# Estimates from a network trained on simulations for known or invented materials (not calculations)

amorphous aluminum silicon oxynitride (Al₀.₅₅Si₀.₄₅O₁.₂₉₈N₀.₂₈₅) was studied in an ML model of a learned potential, where its density equals 2.72 g/cm³.
Within ML-r²SCAN+rVV10, amorphous Hf74Si20Nb6 oxide (remark: a learned potential made the glass) is found to have a Young's modulus of 123 GPa.
CdIn4Sb4Se (P63mc, no. 186) was studied in ML-r²SCAN and r²SCAN+rVV10, where its electronic permittivity equals 12.8.
Within an ML model of the study of a defect (r²SCAN+rVV10, against HSE06's band edges), O on H's site in AcH2I (P-3m1) (remark: further charges may be stable) is found to have a defect's formation energy in mid-gap, under the growth that favours it of 1.47 eV.